Estimates from a network trained on simulations (not calculations)

Calculations on Mg3Zr6Sn3Pt4Rh2 in P-62m, hexagonal with ML-r²SCAN yield a reflectance at the local minimum of the reflection spectrum of 46.8 %.